Estimated by a model fitted to DFT

Compound	Method	Work of separation [J/m²]
SrBi2Ta2O9(110) deposited on hexagonal MoS2(0001)	ML-r²SCAN+rVV10	0.35
P21/m Pt6Si5(001) on I4/mmm TiAl3(101)	ML-r²SCAN+rVV10	3.83
RbF(100) deposited on Pr2O2S(01-11)	ML-r²SCAN+rVV10	0.51
FeRh(110) deposited on PtSn2(110)	ML-r²SCAN+rVV10	2.6
B6O(0001) deposited on Ba3P2O8(0001)	ML-r²SCAN+rVV10	0.46
TaAs(101) deposited on V3Sb(111)	ML-r²SCAN+rVV10	3.78
P6/mmm MgB2(10-11) on Pnnm PtGe2(101)	ML-r²SCAN+rVV10	2.36
MgTe(10-10) deposited on rhombohedral Ga2O3(10-11)	ML-r²SCAN+rVV10	1.29